Neural-network predictions

a-Zn₀.₃₉Sn₀.₃₁In₀.₂₅Ge₀.₀₅O₁.₄₈ / ML-r²SCAN+rVV10 (remark: a learned potential made the glass) / ΔE_form -1.70 eV atom⁻¹
Mg5Zn2AlSbTe7 (Pmm2), at 300 K / ML-r²SCAN+rVV10 / phonon thermal conductivity of the isotopically pure crystal 10.3 W/m·K
Cs₃CrCl₆ (R3̄c, no. 167) / ML-r²SCAN+U+rVV10 / CBM effective mass 11.5 m0
orthorhombic perovskite SrNbO₃(010) on top of orthorhombic NiSi(111), coincidence cell 2 / ML-r²SCAN+rVV10 (remark: this method failed a lab check) / ideal work of separation 2.45 J m⁻²